# Predictions of a model fitted to DFT for possibly hypothetical materials

Crystal	Space group	Case	Theory	Remark	Result
(103)-oriented YZr2Cu3 surface	P4/mmm, #123	-	ML-DFT (r2SCAN)	-	work function 3.7 eV
amorphous Ti42Zr34Ga24 oxide	-	-	ML-r²SCAN+rVV10	a learned potential made the glass	formation energy -3.2 eV/atom
Fm-3m Li2Se(111) on top of P6_3/mmc MoS2(0001)	-	-	ML-r²SCAN+rVV10 with HSE06 band edges	-	valence offset (film less substrate) 0.6 eV
Ir2P contact on AlP(001)	-	-	ML-r²SCAN with HSE06 band edges	this method failed a lab check	electron barrier 0.7 eV
melt-quenched amorphous Al53N22H25 (mass density 2.405 g cm⁻³)	-	-	ML-r²SCAN+rVV10	a learned potential made the glass	formation energy -0.6 eV/atom
Ba2CuGa3	P6_3/mmc, #194	-	ML-DFT (r2SCAN)	-	shear modulus 21 GPa
Lu5Au	I4/mmm, #139	-	ML-DFT (r2SCAN)	-	estimated band gap 0.0 eV
junction between β-Al0.25In0.25Ga1.5O3 and β-Al1.25In0.5Ga0.25O3 on β-Al0.5In0.5GaO3(001)	-	-	an ML model of a dielectric-dependent hybrid with spin–orbit coupling	this method failed a lab check	hole barrier from the first layer into the second 0.2 eV
MgCr2Te4	Fd-3m	-	ML-hybrid DFT (HSE06)	-	electronic permittivity 10
Y2RhSn	P2_1/m, #11	-	ML-DFT (r2SCAN)	-	plasma frequency 2.8 eV
amorphous HfO2/crystalline Ti3Hf interface	-	-	ML-DFT (r2SCAN)	a learned potential made the glass	unrelaxed work of separation 4.4 J/m²
HfGa3 contact on F-terminated diamond(111)	-	-	ML-DFT (r2SCAN)	-	interface energy -4.3 J/m²
(001)-oriented VTa4Ge4 surface	I4/mmm, #139	-	an ML model of the study of adsorption in HSE06 (starting from r²SCAN's structures)	-	adsorption energy of S by HSE06 -1.6 eV
YSe contact on ZnSe(001)	-	-	ML-r²SCAN with HSE06 band edges	this method failed a lab check	electron barrier 0.8 eV
Ti2Ga2BiBO10	C222_1, #20	-	ML-hybrid DFT (HSE06)	-	estimated band gap 4.0 eV
junction between In0.3125Ga0.6875As0.375Sb0.625 and InAs0.3125P0.4375Sb0.25 on In0.875Al0.125As(001)	-	-	ML-HSE06 with spin–orbit coupling	this method failed a lab check	hole barrier from the first layer into the second 0.3 eV
Cu2Ag2PbF10	P4222	-	ML-r²SCAN and r²SCAN+rVV10	-	static dielectric constant 8
melt-quenched amorphous Ge7As5Se54S34	-	-	ML-r²SCAN+D3	a learned potential made the glass	formation energy 0.0 eV/atom
Sr2Bi	I4/mmm	-	ML-r²SCAN+rVV10	-	mean linear thermal expansion at 300 K 19 ppm/K
Fm-3m LiCl(100) contacted by Pnma TiSi(110)	-	-	ML-r²SCAN+rVV10 with HSE06 band edges	this method failed a lab check	electron barrier 3.4 eV
Cs7Rb21La2Te2O15	Ima2	-	ML-B3LYP	without LO-TO splitting	highest zone-center phonon frequency 471 cm-1
(001)-oriented HoClF2 surface	Pnma, #62	from the bulk band edges	ML-r²SCAN+rVV10	4f levels left out	ionization energy 8.8 eV
junction between AlAs1−xSbx (x = 0.5) and ZnS0.0625Se0.375Te0.5625 on InAs(001)	-	-	ML-HSE06 with spin–orbit coupling	this method failed a lab check	electron barrier from the first layer into the second -0.1 eV
melt-quenched amorphous (TiO2)0.734(Ta2O5)0.19(Nb2O5)0.076	-	-	ML-r²SCAN with HSE06's shift	a learned potential made the glass; this method failed a lab check	estimated Tauc gap 4.1 eV